Estimated by a model fitted to DFT

1. R-3m KLaS2(0001) on C2/c LuNbO4(22-1): estimated r2SCAN+rVV10 W_sep 0.37 J/m2
2. film of Dy2O2Te(103) on BaTe3(100): estimated r2SCAN+rVV10 W_sep 0.43 J/m2
3. film of LaS(100) on BaMg2Sb2(0001): estimated r2SCAN+rVV10 (remark: this method failed a lab check: work of separation) W_sep 0.97 J/m2
4. film of MoP(10-10) on Lu2Ti2O7(100): estimated r2SCAN+rVV10 (remark: this method failed a lab check: work of separation) W_sep 1.1 J/m2
5. film of YSe(100) on Cr2AlC(0001): estimated r2SCAN+rVV10 W_sep 2.14 J/m2
6. film of Nb(110) on Ga2AsP(100) [zincblende (110)]: estimated r2SCAN+rVV10 (remark: this method failed a lab check: work of separation) W_sep 2.65 J/m2
7. film of TmTl(100) on Nb5N6(10-10): estimated r2SCAN+rVV10 W_sep 4.25 J/m2
8. film of TbMg(100) on TiSi2(010) [Cmcm]: estimated r2SCAN+rVV10 W_sep 3.17 J/m2
9. La(111) on TiSi(210) (FeB structure): estimated r2SCAN+rVV10 (remark: this method has passed no lab check, and failed one on pairs that react) W_sep 2.33 J/m2
10. film of CuInO2(01-12) on AgInSe2(110): estimated r2SCAN+rVV10 W_sep 0.94 J/m2
11. film of NbRu(101) on LuPO4(100): estimated r2SCAN+rVV10 (remark: this method failed a lab check: work of separation) W_sep 1.16 J/m2
12. film of NiSi2(111) on cubic GaN(111)A: estimated r2SCAN+rVV10 (remark: this method failed a lab check: work of separation) W_sep 2.76 J/m2